# Neural-network predictions (not first-principles results)

[ML-HSE06] BaLiInS3 in Cmcm: predicted energy gap = 2.57 eV
[ML-DD-RSH-CAM with spin-orbit coupling] C16H16Cl4N2O6U in P-1: predicted energy gap = 5.55 eV
[ML-HSE06] K3NaZn2F8 in P3m1: predicted energy gap = 6.78 eV
[ML-HSEsol] Ba2SrH3I3O3 in Pnnm: predicted energy gap = 4.96 eV